Properties predicted by machine learning.

With ML-DFT (PBEsol), we obtain for the (11-1) surface of MnMoAs2S4 (P21/c) a surface energy of 0.38 J/m^2. With ML-DFT (r2SCAN), we obtain for Na4B10O15(OAg)4 (C2/c) an estimated energy gap of 2.72 eV. Calculations on Rb5Hg19 (I4/m) with ML-DFT (r2SCAN) yield a plasma frequency ω_p of 2.62 eV. Calculations on an a-Nd0.8Ti0.2O1.6/Si stack with ML-r2SCAN with hybrid band edges (remark: a learned potential made the glass; this method failed a lab check; 4f levels left out) yield an electron tunneling barrier of 1.71 eV. Calculations on Ni8Ga (P321) with ML-DFT (PBEsol) yield an electron-phonon resistivity at 300 K of 5.1 μΩ-cm. With ML-DFT (r2SCAN), we obtain for the W_Ca + Ca_W antisite pair in Ca2WTeO8 (P2) (charge: 0) an energy required to interchange two atoms on nearby lattice sites of 4.61 eV. With ML-DFT (r2SCAN), we obtain for the B_Y + Y_B antisite pair in Y4FeB3C2 (Cm) (charge: 0) an energy required to interchange two atoms on nearby lattice sites of 6.42 eV. Calculations on the (010) surface of BNbO4 (C2/m) (from the bulk band edges) with ML-hybrid DFT (HSE06) yield a valence band maximum below the vacuum level of 8.57 eV. With ML-DFT (r2SCAN), we obtain for a dilute Pt dopant in lanthanum (P63/mmc) a solution energy referenced to the solute's elemental chemical potential of -1.62 eV. Calculations on 1L-SnS2 on a ZrTe2 electrode with ML-r2SCAN+rVV10 with HSE06 band edges (remark: this method failed a lab check) yield an electron barrier height of 0.28 eV. With ML-r2SCAN+rVV10, we obtain for K3Ca2PaSe6 (C2/m) a shear modulus G of 21.7 GPa. Calculations on Ba3Zr3V2Cu2O16 (C2/c) (at 300 K) with ML-DFT (r2SCAN) yield an isotopically pure lattice thermal conductivity of 1.51 W/(m K).